Q: What does ML-HSE06 + spin-orbit coupling give for the InGaP (25% In)/ZnMgS (25% Zn) heterojunction grown on In0.0625Al0.875Ga0.0625As(001)?
A: The estimated band gap of Zn0.25Mg0.75S is 3.83 eV.

Q: What does ML-HSE06 + spin-orbit coupling give for the In0.75Ga0.25As0.75Sb0.25/AlGaSb (12.5% Al) heterojunction grown on GaSb(001)?
A: The estimated band gap of Al0.125Ga0.875Sb is 0.72 eV.

Task: estimate the ML-HSE06 + spin-orbit coupling result for AlAs0.375Sb0.625/Zn0.5Cd0.5Se on InP(001).
Answer: estimated band gap of Zn0.5Cd0.5Se 1.74 eV

Task: estimate the ML-HSE06 + spin-orbit coupling result for GaAs/AlSb on InP(110).
Answer: estimated band gap of AlSb 0.91 eV

Q: What does ML-HSE06 + spin-orbit coupling give for the HgCdTe (37.5% Hg)/Hg0.375Cd0.625Se0.5625Te0.4375 heterojunction grown on CdTe(110)?
A: The estimated band gap of Hg0.375Cd0.625Se0.5625Te0.4375 is 0.310 eV.

Task: estimate the ML-HSE06 + spin-orbit coupling result for In0.0625Al0.8125Ga0.125As0.9375Sb0.0625/AlAs0.5625P0.4375 on GaP(110).
Answer: estimated band gap of AlAs0.5625P0.4375 1.67 eV

Task: estimate the ML-HSE06 + spin-orbit coupling result for Cd0.5Mg0.5Te/Cd0.5625Mg0.4375Te on CdTe(001).
Answer: estimated band gap of Cd0.5625Mg0.4375Te 1.96 eV

Q: What does ML-HSE06 + spin-orbit coupling give for the InAlSb (93.75% In)/InAlSb (18.75% In) heterojunction grown on In0.875Ga0.125Sb(001)?
A: The estimated band gap of In0.1875Al0.8125Sb is 0.92 eV.